Learned estimates of DFT results for real and hypothetical materials (not first-principles results):

With ML-HSE06 with spin–orbit coupling, we obtain for ZnSe0.6875Te0.3125/In0.5625Al0.4375As on GaAs(001) an estimated band gap of ZnSe₀.₆₈₇₅Te₀.₃₁₂₅ of 1.84 eV.